This document contains no calculations or measurements, only machine-learned estimates of what each named method would give. Some random noise has been added.

At the surrogate HSE06 level, the binding energy (positive if they attract) (between neutral defects) for a nitrogen atom occupying an oxygen lattice site next to a strontium-site vacancy in antiferrodistortive TiSrO3 is -0.41 eV.
The value we adopt for the surrogate HSE06 pairing energy for neutral defects (positive = bound) of Sb substituting for W next to Ti substituting for W (Sb_W–Ti_W) in tungstenite (WS2) (P63/mmc, hexagonal) is 0.8 eV.
We report the surrogate HSE06 binding energy (energy released on pairing) for neutral pair from neutral constituents for Fe_B–Cu_i in zinc blende AsB as 1.9 eV.
Surrogate HSE06 puts the complex binding energy for neutral defects (positive = bound) for H_{S}–Li_{i} in 2H-WS2 at 1.29 eV.
We consider a complex of a Sc interstitial and an O interstitial in C (Fd-3m, #227), for which the surrogate HSE06 Eb for neutral defects (energy cost of separating the pair) is 5.6 eV.
We consider Se on S's site next to interstitial Zr in zinc-blende ZnS (F-43m), for which the surrogate HSE06 binding energy of the complex (neutral defects, positive if bound) is 0.82 eV.
The value we adopt for the surrogate HSE06 binding energy (positive if they attract) (between neutral defects) of Au in an interstitial position paired with C at the O position in cubic yttrium(III) oxide (Ia-3) is about 2.5 eV.
Modelling interstitial vanadium paired with a Sb-on-O substitution in alpha-alumina with surrogate HSE06, one finds that the E_bind (neutral pair from neutral constituents, energy cost of separating the pair) is 4.4 eV.
The association energy for neutral defects (energy released on pairing) that surrogate HSE06 assigns to the phosphorus-oxygen pair (P_Al–O_N) in 2H-aluminum nitride is 0.05 eV.
Here the binding energy Eb for neutral defects (> 0 is attractive) for a pair made of C on the Be site and an interstitial H atom in wurtzite beryllium oxide (P63mc) is given by surrogate HSE06 as 1.5 eV.
Here the binding energy (positive if they attract) (between neutral defects) for the complex formed by a chlorine atom occupying an oxygen lattice site and a selenium atom occupying an oxygen lattice site (ClO–SeO) in tetragonal GeO2 is given by surrogate HSE06 as -0.1 eV.
For the binding energy (positive if they attract) (between neutral defects) of O-site Sb neighboring In-site Sc in cubic In₂O₃, surrogate HSE06 yields about -0.5 eV.
Method: surrogate HSE06; property: binding energy Eb (neutral pair from neutral constituents, > 0 is attractive); structure: the nitrogen-hydrogen pair (N_i–H_i) in bromellite (beryllium oxide); value: 6.00 eV.
The surrogate HSE06 number for the binding energy of the complex for neutral pair from neutral constituents (> 0 is attractive) of the Al-Si pair (Al<sub>B</sub>–Si<sub>N</sub>) in h-BN is 0.56 eV.
Using surrogate HSE06, we find that the binding energy (positive if they attract) (between neutral defects) for H<sub>O</sub>–Bi<sub>Zn</sub> in IGZO (InGaZnO<sub>4</sub>) (P2/m, monoclinic, modeled as an ordered alloy) is 2.0 eV.
Question: For N on As's site next to Zr on Ga's site in zinc-blende GaAs (F-43m), what is the binding energy of the complex (neutral defects, isolated defects minus complex) in surrogate HSE06? Answer: 1.4 eV.
Our surrogate HSE06 estimate of the association energy (isolated defects minus complex) for neutral pair from neutral constituents for the complex formed by interstitial titanium and an antimony-on-oxygen substitution in anatase (titania) is 1.75 eV.
According to surrogate HSE06, the binding energy of the complex (neutral pair from neutral constituents, energy released on pairing) for S on Se's site next to Sb on Zn's site in zinc-blende ZnSe (F-43m) equals about 0.8 eV.
